Surrogate-model predictions

## θ-Al$_{2}$O$_{3}$, Ge$_\text{i}$ migration, charge state -2
ML-estimated DFT-r2SCAN results
migration barrier: 0.54 eV

## 4H-SiC, Mn$_\text{i}$ migration, charge state 0
surrogate DFT-r2SCAN results
migration barrier: 2.43 eV

## zinc blende ZnS, migration of the Se$_\text{S}$–V$_\text{S}$ pair, charge state 0
ML-estimated DFT-r2SCAN results
migration barrier: 2.63 eV

## zinc blende InP, Zr$_\text{i}$ migration, charge state +2
estimated DFT-r2SCAN results
migration barrier: 1.39 eV

## InGaAs2 in P-4m2, Si migration by the interstitial mechanism, ordered zinc-blende, charge +4
ML-predicted DFT-r2SCAN results
migration barrier: 1.39 eV

## BeO in P63mc, Pt migration by the interstitial mechanism, wurtzite, charge +2
ML-DFT-HSE06 results
migration barrier: 1.43 eV

## zinc blende AlAs, S$_\text{i}$ migration, charge state 0
ML-DFT-r2SCAN results
migration barrier: 1.12 eV

## bixbyite Y$_{2}$O$_{3}$, Na$_\text{i}$ migration, charge state +1
ML-DFT-r2SCAN results
migration barrier: 1.36 eV

## rhombohedral LaAlO$_{3}$, Pt$_\text{i}$ migration, charge state +2
ML-DFT-r2SCAN results
migration barrier: 2.47 eV

## tetragonal ZrO$_{2}$, Mo$_\text{i}$ migration, charge state +1
ML-estimated DFT-HSE06 results
migration barrier: 2.13 eV

## MgO in Fm-3m, Co migration by the interstitial mechanism, rock-salt, charge +2
ML-estimated DFT-HSE06 results
migration barrier: 0.56 eV

## WSe2 in P63/mmc, P migration by the interstitial mechanism, bulk 2H, charge +1
surrogate DFT-r2SCAN results
migration barrier: 1.08 eV

## diamond-cubic C, As$_\text{i}$ migration, charge state -1
ML-estimated DFT-HSE06 results
migration barrier: 4.01 eV

## rutile TiO$_{2}$, Mn$_\text{i}$ migration, charge state +4
surrogate DFT-r2SCAN results
migration barrier: 1.32 eV

## fluorite-type CaF$_{2}$, interstitial vanadium diffusion, charge state +3
ML-estimated DFT-HSE06 results
migration barrier: 2.08 eV

## fcc Ir, migration of the Pt$_\text{Ir}$–V$_\text{Ir}$ pair
surrogate DFT-r2SCAN results
migration barrier: 2.55 eV

## orthorhombic YF$_{3}$, migration of the N$_\text{F}$–V$_\text{F}$ pair, charge state -1
ML-DFT-r2SCAN results
migration barrier: 0.89 eV

## Ge in Fd-3m, Nb migration by the interstitial mechanism, diamond-cubic, charge +1
ML-estimated DFT-r2SCAN results
migration barrier: 1.3 eV

## C54 TiSi$_{2}$, migration of the Br$_\text{Ti}$–V$_\text{Ti}$ pair
ML-predicted DFT-r2SCAN results
migration barrier: 3.74 eV

## fcc Au, migration of the Re$_\text{Au}$–V$_\text{Au}$ pair
ML-estimated DFT-r2SCAN results
migration barrier: 1.41 eV

## wurtzite ZnO, migration of the Ba$_\text{Zn}$–V$_\text{Zn}$ pair, charge state -2
ML-predicted DFT-r2SCAN results
migration barrier: 1.58 eV

## TiC in Fm-3m, Br migration by the vacancy mechanism, rock-salt, on C's site, paired with a vacancy of C
surrogate DFT-r2SCAN results
migration barrier: 4.07 eV

## HfO2 in Pca21, Mn migration by the interstitial mechanism, polar orthorhombic, charge +4
ML-predicted DFT-HSE06 results
migration barrier: 3.03 eV

## bcc W, migration of the Cd$_\text{W}$–V$_\text{W}$ pair
ML-DFT-r2SCAN results
migration barrier: 2.09 eV